Values estimated by a neural network for possibly hypothetical materials (not calculations).

With ML-r²SCAN+rVV10 with HSE06 band edges, we obtain for CaF₂ (110) (fluorite type) covered by Pt (111) an electron barrier height of 5.62 eV.

With ML-r²SCAN+rVV10 with HSE06 band edges, we obtain for CdF₂ (111) (fluorite type) covered by CuPd (110) an electron barrier height of 0.77 eV.